ML estimates for real and hypothetical materials

amorphous Fe91Ge9 oxide was studied in ML-r2SCAN+rVV10 (remark: a learned potential made the glass), where its Young's modulus equals 98 GPa.
Within ML-r2SCAN+U, Y2V2FeGeBr4O9 (space group Imma) is found to have a shear modulus of 43.0 GPa.
Within ML-r2SCAN+rVV10, the (0001) face of AgBi(CO3)2 (space group R-3) is found to have a surface formation energy of 0.42 J/m².
The (111) face of Rh2TiGa (space group I4/mmm) was studied in ML-r²SCAN, where its surface formation energy equals 2.27 J/m².
amorphous Si49Te9S42 (at.%) was studied in ML-HSE06 (remark: a learned potential made the glass), where its estimated energy gap excluding band tails equals 2.52 eV.
The (20-23) face of Sc5Mn2Fe3Si5 (space group P6_3/mmc) was studied in ML-r²SCAN, where its surface formation energy equals 1.83 J/m².
Sc18WMo2O36 (space group P-3) was studied in ML-PBE0 (remark: without LO-TO splitting), where its maximum zone-center phonon frequency (no LO-TO splitting) equals 836 cm⁻¹.
Within ML-r²SCAN, SnMo2O8 (space group P-3m1) (remark: without LO-TO splitting) is found to have a maximum zone-center phonon frequency (no LO-TO splitting) of 1019 cm⁻¹.
A H interstitial (H_{i}) in BaYInO4 (space group Pnma) was studied in an ML model of the study of a defect (r2SCAN, against HSE06's band edges) (remark: further charges may be stable), where its defect formation energy for a midgap Fermi level, minimized over the allowed atomic chemical potentials equals 0.40 eV.
Ni at the Nb position (NiNb) in Cu3NbS4 (space group P-43m) was studied in ML-r2SCAN with HSE06 band edges (remark: further charges may be stable), where its transition level ε(-1/0) measured from the VBM equals 1.31 eV.
Within ML-HSE06, P on S's site in TlSbS2 (space group P21/c) (remark: further charges may be stable) is found to have a transition level ε(-1/0) measured from the VBM of 0.40 eV.
the amorphous La0.8Al0.2O1.29N0.14/Si insulator-semiconductor interface was studied in ML-r2SCAN with hybrid band edges (remark: a learned potential made the glass; this method failed a lab check), where its barrier height for electrons going from Si to La0.8Al0.2O1.29N0.14 equals 1.59 eV.